Neural-network predictions for materials that may not exist:

Calculations on melt-quenched amorphous Si$_{20.9}$Mg$_{7.9}$Ta$_{7.2}$O$_{56.3}$N$_{7.7}$ with an ML model of a learned potential yield a density ρ of 3.7 g/cm3.
With an ML model of a learned potential, we obtain for melt-quenched amorphous Mg$_{20.5}$Si$_{19.7}$La$_{1.7}$O$_{49.4}$N$_{8.7}$ a density ρ of 3.0 g/cm3.
With an ML model of a learned potential, we obtain for amorphous Ge46As19S27Se8 a density ρ of 4.1 g/cm3.
Calculations on amorphous Si61Sr30Mg9 oxide with an ML model of a learned potential yield a density ρ of 3.1 g/cm3.
With an ML model of a learned potential, we obtain for melt-quenched amorphous Se-Al-Sb (14 at.% Al and 6 at.% Sb, balance Se) a density ρ of 4.2 g/cm3.
With an ML model of a learned potential, we obtain for melt-quenched amorphous Se-Sb-Te-As (17 at.% Sb, 14 at.% Te and 10 at.% As, balance Se) a density ρ of 4.9 g/cm3.
Calculations on amorphous Ge33Sb23Se35Te9 with an ML model of a learned potential yield a density ρ of 5.1 g/cm3.
With an ML model of a learned potential, we obtain for melt-quenched amorphous Sc$_{23}$Si$_{15.3}$O$_{54.9}$N$_{6.8}$ a density ρ of 3.3 g/cm3.
With an ML model of a learned potential, we obtain for amorphous Ga5Sb6Se82S7 a density ρ of 4.2 g/cm3.
With an ML model of a learned potential, we obtain for amorphous Al49Si26Ta25 oxide a density ρ of 4.0 g/cm3.
Calculations on melt-quenched amorphous Ge$_{17.6}$Al$_{17.6}$La$_{3.1}$O$_{52.4}$N$_{9.3}$ with an ML model of a learned potential yield a density ρ of 3.8 g/cm3.
With an ML model of a learned potential, we obtain for amorphous Ta39Si24La24Sc13 oxide a density ρ of 5.8 g/cm3.